Estimates, from a fitted model

For each compound: ML-estimated E_g [eV]; ML-estimated ion-clamped dielectric constant; ML-estimated enthalpy of formation [eV/atom]; ML-estimated thermal conductivity [W/(cm K)]
Cu₂Zn₀.₈₆Cd₀.₁₄GeS₄, 2.1 6.8 -0.57 0.0272
Y₄CrSbS₉, 1.3 7.4 -1.74 0.0088
BrLaSe, 2.9 5.5 -2.32 0.0101
Ba2BN2Cl, 3.5 3.5 -1.66 0.0213
K₃SnSe₃, 2.2 4.2 -1.16 0.0080
TiFe2Ge, 0.37 24 -0.46 0.196
GeO₀.₂Se₀.₈, 1.3 11 -0.41 0.0107
Li₀.₉Na₀.₁VCuO₄, 2.2 4.6 -2.01 0.0245